{"compound": "monoclinic iron vanadate", "space_group": "Pc", "method": "ML-r²SCAN", "remark": "without LO-TO splitting", "maximum zone-center phonon frequency (no LO-TO splitting) [cm^-1]": 873}
{"compound": "monoclinic HfAl₂BaO₆", "space_group": "C2/c", "method": "ML-r²SCAN", "remark": "without LO-TO splitting", "maximum zone-center phonon frequency (no LO-TO splitting) [cm^-1]": 900}
{"compound": "cubic Ni₆Nd₄O₁₉", "space_group": "I23", "method": "ML-r²SCAN", "remark": "without LO-TO splitting", "maximum zone-center phonon frequency (no LO-TO splitting) [cm^-1]": 722}
{"compound": "monoclinic HgTi₆Tm₄C₅S₅", "space_group": "Cm", "method": "ML-r²SCAN", "remark": "without LO-TO splitting", "maximum zone-center phonon frequency (no LO-TO splitting) [cm^-1]": 656}
{"compound": "monoclinic AgS₂O₅", "space_group": "C2/c", "method": "ML-r²SCAN+rVV10", "remark": "without LO-TO splitting", "maximum zone-center phonon frequency (no LO-TO splitting) [cm^-1]": 1202}
{"compound": "rhombohedral MnSrF₄", "space_group": "R3m", "method": "ML-r²SCAN+U", "remark": "without LO-TO splitting", "maximum zone-center phonon frequency (no LO-TO splitting) [cm^-1]": 443}
{"compound": "tetragonal Cu₃GaBSbS₆", "space_group": "I-42m", "method": "ML-r²SCAN", "remark": "without LO-TO splitting", "maximum zone-center phonon frequency (no LO-TO splitting) [cm^-1]": 655}
{"compound": "triclinic IrNiF₆", "space_group": "P-1", "method": "ML-PBEsol+U", "remark": "without LO-TO splitting", "maximum zone-center phonon frequency (no LO-TO splitting) [cm^-1]": 616}